Estimates, from a fitted model

For each compound: ML-estimated band gap [eV]; ML-estimated Debye temperature θ_D [K]
CrB2(BaO2)6: 2.28 275
Ca5Bi4Se8S3: 0.88 221
TbP2YO8: 7.95 514
Fe2O2.8F0.2: 2.18 562
V2CoH4O6.4S1.6: 1.91 400
Eu2SSe: 1.85 242
Sr2YGaTe5: 1.16 186
B0.5Y0.5As: 0.87 333
CuCl1.58F0.42: 2.43 205
Zn0.64Co0.36Te: 1.15 215
Na2GeS3: 3.18 257
Na2Ga2SnTe6: 1.10 145
AgZn2InSe4: 1.42 219
MgBi2Se4: 0.59 192
I4Se: 1.20 103
Cs2AgBi0.9Sb0.1Br6: 2.14 137
Mn2.9Cd0.1TeO6: 2.71 426
Cu0.85Ni0.15O: 1.51 375
RbZn2B0.8N0.2Cl2O3: 5.91 229
Eu0.99Cu0.01S: 1.70 273
InSb0.19As0.81: 0.22 236
Cd0.2In2.4Ag0.376Cu0.024Te4: 0.69 161
Se0.96S0.04O2 (P4_2/mbc, #135): 4.35 230
Sr2Ni0.14Zn0.86TeO6: 4.10 389